Machine-learning estimates, not calculations

Crystal & Symmetry & System & Functional & Migration barrier [eV] \\
\hline
3C-SiC & F$\bar{4}$3m & $\mathrm{V_{C}}$-mediated $\mathrm{O_{C}}$ diffusion, q=-1 & ML-estimated r2SCAN & 3.9 \\
monoclinic ZrO$_2$ & P2$_1$/c & interstitial Ag diffusion, q=0 & ML-estimated HSE06 & 2.01 \\
HfSiO4 & I41/amd & P migration by the vacancy mechanism, zircon-type, on O's site, paired with a vacancy of O, charge +3 & ML-estimated HSE06 & 2.53 \\
AlAs & F-43m & O migration by the interstitial mechanism, zinc-blende, charge 0 & estimated HSE06 & 2.2 \\
zinc-blende ZnTe & F$\bar{4}$3m & interstitial Ta diffusion, q=+2 & ML-r2SCAN & 1.54 \\
TiO2 & I41/amd & Pt migration by the interstitial mechanism, anatase, charge 0 & surrogate r2SCAN & 1.3 \\
InP & F-43m & K migration by the interstitial mechanism, zinc-blende, charge +1 & ML-estimated r2SCAN & 1.19 \\
fluorite-type CaF$_2$ & Fm$\bar{3}$m & interstitial Pd diffusion, q=+2 & ML-estimated r2SCAN & 2.03 \\
zinc-blende CdTe & F$\bar{4}$3m & interstitial vanadium diffusion, q=+3 & ML-estimated r2SCAN & 1.04 \\
wurtzite ZnO & P6$_3$mc & interstitial Nb diffusion, q=+2 & ML-estimated r2SCAN & 1.1 \\
diamond-cubic Si & Fd$\bar{3}$m & $\mathrm{V_{Si}}$-mediated $\mathrm{La_{Si}}$ diffusion, q=0 & surrogate r2SCAN & 2.77 \\
In2O3 & Ia-3 & Sn migration by the interstitial mechanism, bixbyite, charge 0 & ML-predicted HSE06 & 1.27 \\
monoclinic HfO$_2$ & P2$_1$/c & interstitial Cu diffusion, q=-1 & ML-predicted r2SCAN & 1.99 \\
cuprite Cu$_2$O & Pn$\bar{3}$m & interstitial Ti diffusion, q=+1 & ML-estimated r2SCAN & 0.43 \\
zinc-blende GaSb & F$\bar{4}$3m & interstitial Co diffusion, q=+1 & ML-predicted HSE06 & 0.48 \\
fluorite-type CoSi$_2$ & Fm$\bar{3}$m & $\mathrm{V_{Si}}$-mediated $\mathrm{Al_{Si}}$ diffusion & estimated r2SCAN & 1.96 \\